Surrogate-model predictions (not calculations)

We ran ML-r2SCAN on monoclinic LaAg3Y2S6 in #12 and found that its mh* is 0.77 mₑ.